ML estimates for known or invented materials (not simulated directly).

We ran an ML model of the study of adsorption in HSE06 (starting from r2SCAN's structures) on the (010) surface of AgFeGeO4 (C2221) and found that its OH adsorption energy (HSE06) is 1.21 eV.
When amorphous In67Ga15Sn12Zn6 oxide is calculated with ML-r2SCAN+rVV10 (remark: a learned potential made the glass), the Young's modulus is 112 GPa.
We ran ML-r2SCAN+rVV10 with HSE06 band edges on the cubic CsHgF3(100)/tetragonal LaSF(001) interface and found that its valence band lineup (CsHgF3 measured from LaSF) is -1.15 eV.
When Al and In on each other's sites in InAlO3 (C2/m) (charge: 0) is calculated with ML-r2SCAN, the formation energy of a close antisite pair is 0.56 eV.
We ran ML-r2SCAN on Sr2LaCoO5 (Immm) and found that its compression modulus is 126 GPa.
We ran ML-HSE06 on Mg3Se4 (Fd-3m) and found that its ε_inf is 5.75.
We ran ML-r2SCAN on Ta2Nb3 (C2/m) and found that its ω_p is 6.96 eV.
We ran an ML model of a dielectric-dependent hybrid + SOC on the Ba0.5Ca0.5ZrO3/YInO3 interface on Ba0.5Sr0.5ZrO3(001) (remark: this method failed a lab check) and found that its valence band lineup (Ba0.5Ca0.5ZrO3 measured from YInO3) is -0.55 eV.
We ran ML-r2SCAN on CuBeAlS3 (112) (P-4m2) and found that its E_surf is 0.63 J/m^2.
We ran ML-r2SCAN on the amorphous HfO2/NiCr interface (remark: a learned potential made the glass; this method failed a lab check) and found that its effective metal work function is 4.14 eV.
When P3I7 (010) (C2/c) is calculated with ML-r2SCAN, the E_surf is 0.07 J/m^2.
We ran ML-r2SCAN+U on Co2CrNbO6 (10-1) (P2_1/c) (from the bulk band edges) and found that its ionization potential is 5.77 eV.
When NaLaY3Nb11O25 (P6_3mc) is calculated with ML-HSE06, the ε_inf is 6.63.
We ran ML-r2SCAN on the amorphous HfSiO4/Y3Zr interface (remark: a learned potential made the glass; this method failed a lab check) and found that its effective metal work function is 3.71 eV.
We ran ML-HSE06 on Cs8BaCd2InP5 (Cm) and found that its ΔH_f is -0.42 eV per atom.
When ErRu2Si2 (I4/mmm) is calculated with ML-r2SCAN, the room-temperature resistivity is 15.0 micro-ohm cm.
When Rb3MnH5 (I4/mcm) (300 K) is calculated with ML-r2SCAN, the lattice thermal conductivity κ_pure of isotopically pure material is 1.11 W/(m·K).
When Sr2Ca2SnTe2 (012) (Fdd2) is calculated with ML-r2SCAN+rVV10, the ionization potential is 3.40 eV.
When K3Na6Ag5As2O13 (Pnnm) is calculated with ML-r2SCAN (remark: without LO-TO splitting), the highest phonon wavenumber at q = 0 (without LO–TO splitting) is 786 1/cm.
When LaAg2In2 (211) (I4/mmm) is calculated with ML-r2SCAN+rVV10, the vacuum work function is 3.81 eV.
When Ba4ScZn3In2 (F-43m) is calculated with ML-r2SCAN, the ω_p is 2.52 eV.
When glassy 62.5Ta2O5·16.1Al2O3·21.4ZnO is calculated with ML-r2SCAN+rVV10 (remark: a learned potential made the glass), the formation energy is -2.95 eV per atom.
When ScPdSi (Pmmn) is calculated with ML-r2SCAN, the ω_p is 3.12 eV.
When CaScTe2 (P4/mmm) is calculated with ML-r2SCAN+rVV10, the shear elastic modulus is 34.1 GPa.